{"compound": "Pt₃₁WS₃₂", "space_group": "Imm2", "method": "ML-r²SCANh", "remark": "without LO-TO splitting", "highest Γ-point phonon frequency [1/cm]": 492}
{"compound": "CuTiO3", "space_group": "R-3m", "method": "ML-r²SCAN+U", "remark": "without LO-TO splitting", "highest Γ-point phonon frequency [1/cm]": 785}
{"compound": "YNbSb", "space_group": "I4/mmm", "method": "ML-r²SCAN+rVV10", "remark": "without LO-TO splitting", "highest Γ-point phonon frequency [1/cm]": 225}
{"compound": "TaTiRhZn", "space_group": "F4̄3m", "method": "ML-DFT-r2SCAN", "remark": "without LO-TO splitting", "highest Γ-point phonon frequency [1/cm]": 240}
{"compound": "Al₃₁RhO₄₈", "space_group": "R3", "method": "ML-DFT-r2SCAN", "remark": "without LO-TO splitting", "highest Γ-point phonon frequency [1/cm]": 855}
{"compound": "Ti₃O₃N₂", "space_group": "Cmc2₁", "method": "ML-DFT-r2SCAN", "remark": "without LO-TO splitting", "highest Γ-point phonon frequency [1/cm]": 825}
{"compound": "BeSn₇H₁₆O₂F₁₄", "space_group": "Cm", "method": "ML-r²SCAN+rVV10", "remark": "without LO-TO splitting", "highest Γ-point phonon frequency [1/cm]": 3563}
{"compound": "SnGeTe3", "space_group": "P-31m", "method": "ML-r²SCAN+rVV10", "remark": "without LO-TO splitting", "highest Γ-point phonon frequency [1/cm]": 274}
{"compound": "HgAlSbTe", "space_group": "Pca2₁", "method": "ML-r²SCANh", "remark": "without LO-TO splitting", "highest Γ-point phonon frequency [1/cm]": 319}
{"compound": "Lu5LiS8", "space_group": "F-43m", "method": "ML-r²SCAN+rVV10", "remark": "without LO-TO splitting", "highest Γ-point phonon frequency [1/cm]": 357}
{"compound": "Cd₂Sn₃O₈", "space_group": "C2/m", "method": "ML-r²SCANh", "remark": "without LO-TO splitting", "highest Γ-point phonon frequency [1/cm]": 662}
{"compound": "Mn₉NiPd₄", "space_group": "P3̄1m", "method": "ML-DFT-r2SCAN", "remark": "without LO-TO splitting", "highest Γ-point phonon frequency [1/cm]": 254}